Values estimated by a neural network (not simulated directly):

* amorphous Ti74Ta26 oxide: ML-DFT (r2SCAN) (remark: a learned potential made the glass) static dielectric constant 27
* orthorhombic Bi3GaSe6 [Cmc21]: ML-r2SCAN+rVV10 hole mass 1.0 m_e
* orthorhombic HfGeS3 [Pnma]: ML-DFT (r2SCAN) bulk modulus 21 GPa
* TiZn2/GaN(10-10): ML-r2SCAN with HSE06 band edges (remark: this method failed a lab check) electron barrier 0.6 eV
* orthorhombic RbAgSnTe2 [Pnma]: ML-r2SCAN+rVV10 formation energy -0.5 eV/atom
* cubic BeSe [F-43m], point defect Mg_Be, in the growth that favours it most: ML-r2SCAN with HSE06 band edges (remark: further charges may be stable) formation energy with Fermi level in mid gap 0.8 eV
* a-Si-Ba-B-Hf-O (cation ratio Si:Ba:B:Hf = 63:15:13:9): ML-r2SCAN+rVV10 (remark: a learned potential made the glass) density 3.4 g/cm³
* PbO(100) covered by hexagonal NbN(10-10): ML-r2SCAN+rVV10 (remark: this method failed a lab check) work of separation 0.4 J/m²
* Rh2P on 4H-SiC(0001): ML-DFT (r2SCAN) interface energy 1.5 J/m²
* trigonal Tl3Pu2ZrS6 [P3m1]: ML-r2SCAN+rVV10 bulk modulus 47 GPa
* monoclinic Ag2ZnGeSe3S (001) surface [Cm]: ML-DFT (r2SCAN) surface energy 0.3 J/m2
* orthorhombic La3ScAl2Zn6 [C2221]: ML-DFT (r2SCAN) predicted band gap 0.0 eV